Values estimated by a neural network for materials that may not exist (not first-principles results):

Task: estimate the ML-r2SCAN+rVV10 shifted to the HSE06 gap result for C7H6MnF3Sb4O3Se [P21, no. 4].
Answer: direct optical absorption coefficient α at λ = 589 nm 0.1 per μm

Q: What does ML-r2SCAN meta-GGA give for YLi2Ge2 [I4/mmm, no. 139]?
A: The Fermi-level density of states is 0.228 per eV per atom.

Task: estimate the ML-r2SCAN meta-GGA result for MnMgC2 [Amm2, no. 38].
Answer: d(log moment)/d(log volume) 0.84

Q: What does ML-r2SCAN with HSE06 band edges give for C on the P site in zinc diphosphide [P21/c, no. 14] (in the growth limit that most favours this defect) (remark: further charges may be stable)?
A: The energy of formation for net charge -1 with the electron chemical potential at the VBM is 2.56 eV.